Calculated results with some random noise added

approximate HSE06 hybrid DFT run on monoclinic HfO2, Sc–H defect pair (Sc_Hf–H_i) finished: binding energy (positive if they attract) (Sc_Hf(-1) + H_i(-1) → Sc_Hf–H_i(-2)) = -0.14 eV